Learned estimates of DFT results.

Fd-3m Si(110) on top of C2/c SrAl4O7(001)
functional: ML-r2SCAN+rVV10
shortest distance across: 1.70 Å

Immm Na2PtO2(001) on top of P-4m2 InGaP2(100) [zincblende (110)]
functional: ML-r2SCAN+rVV10
shortest distance across: 2.68 Å

Fm-3m HoTe(100) on top of P-3m1 ZrO2(0001)
functional: ML-r2SCAN+rVV10
shortest distance across: 2.20 Å

Fm-3m PtIn2(111) on top of Fm-3m ThO2(110)
functional: ML-r2SCAN+rVV10
shortest distance across: 2.29 Å

I41/amd YSi2(101) on top of Fd-3m Bi2Sn2O7(110)
functional: ML-r2SCAN+rVV10
shortest distance across: 1.72 Å

P4/nmm CaHBr(001) on top of P4/nmm CaHI(001)
functional: ML-r2SCAN+rVV10
shortest distance across: 3.81 Å

Im-3m W(100) on top of F-43m InP(100)
functional: ML-r2SCAN+rVV10
shortest distance across: 2.42 Å

P42/mnm CrO2(100) on top of I4/mmm MoSi2(001)
functional: ML-r2SCAN+rVV10
shortest distance across: 1.59 Å